A machine-learned model estimated all of the following values to approximate the stated functional; they are not calculations or measurements. Some random noise has been added.

We report the ML-estimated r²SCAN interface segregation energy (lowest-energy interface site minus semiconductor bulk site) for the Mn_i defect where CaGe meets SiGe(100) (remark: an idealized interface) as -1.3 eV.
ML-estimated HSE pair binding energy (positive means attraction) for neutral defects for interstitial Al next to interstitial Sc in 2H-MoS2 (P63/mmc): 0.5 eV.
The ML-estimated HSE binding energy of the complex (> 0 is attractive) for neutral defects for an interstitial F atom adjacent to an interstitial N atom (F_i–N_i) in B1 MgO is 1.9 eV.
When cobalt at an interstitial site at the interface that Si(100) forms with La5Si3 (relaxed from COD 1531377) (remark: an idealized interface) is treated with ML-estimated r²SCAN, the best-site segregation energy (interface minus semiconductor interior) is -2.1 eV.
This section concerns Ta on Al's site next to interstitial S in rhombohedral LaAlO3 (R-3c), whose Eb (> 0 is attractive) for neutral defects in ML-estimated HSE is 4.4 eV.
The ML-estimated HSE result for the binding energy (positive if they attract) (between neutral defects) of Li on Ca's site next to Ti on Ca's site in CaF2 (Fm-3m) is about 7.3 eV.
The relaxed work of separation (cost per unit area of detaching the film, with the impurity on the more favourable face) that ML-estimated r²SCAN assigns to the Ir(111)/LaPO4(001) (monazite type) boundary decorated with a sheet density of 1.2e15 hydrogen atoms per cm² (remark: not checked against measurements) is 0.1 J/m^2.
Applied to a vacancy of Sb next to vanadium on Ga's site in zinc-blende GaSb (F-43m), ML-estimated HSE gives the E_b for neutral defects (positive means attraction) as 1.42 eV.
In this work, the interfacial segregation energy (energy at the preferred interface site, taking the semiconductor interior as zero) for the Cl_i defect at the buried interface of a-Y2O3-covered SiGe(100) (remark: an idealized interface; a learned potential made the glass) at the ML-estimated r²SCAN level is -5.5 eV.
Our ML-estimated HSE estimate of the binding energy (positive if they attract) (between neutral defects) for a defect pair of a N substitutional on F and a Cd substitutional on Ca in cubic calcium difluoride is 0.06 eV.
Within ML-estimated r²SCAN, the minimum segregation energy (interface minus semiconductor interior, at the most favourable site) for one zinc atom in place of a host Si atom placed at the TiAl-on-SiGe(100) interface (remark: an idealized interface) comes to about -1.41 eV.
Method: ML-estimated r²SCAN; property: best-site segregation energy (interface minus semiconductor interior); structure: a substitutional bismuth atom at the interface of SiGe(100) with an overlayer of ZrSi2 (C49) (remark: an idealized interface); value: -1.01 eV.
The bulk-to-interface transfer energy (dopant energy at the best interface site minus that in the semiconductor) for substitutional sulfur on the Si site at the WNi4/Si(110) interface (remark: an idealized interface), according to ML-estimated r²SCAN, is -2.7 eV.
The value we adopt for the ML-estimated HSE interstitial-to-cluster binding energy of interstitial aluminum held at the vacancy-centred P4V cluster in diamond-cubic Ge (Fd-3m) (remark: all defects neutral) is 4.0 eV.
For reference, the ML-estimated HSE complex binding energy for neutral pair from neutral constituents (> 0 is attractive) for interstitial Al next to interstitial Mo in zinc-blende GaP (F-43m) is 0.9 eV.
For aluminum on the Si sublattice at the interface of CuAl (relaxed from COD 9017528) on Si(111) (remark: an idealized interface), the segregation energy (energy change on moving the dopant from inside the semiconductor to its most stable interface site) expected from ML-estimated r²SCAN is -1.06 eV.
The entry for an extra lithium atom between lattice sites at the interface that Si(110) forms with ZrVSi (remark: an idealized interface) records the ML-estimated r²SCAN dopant segregation energy (positive if the dopant prefers the semiconductor interior to every interface site) as -0.34 eV.
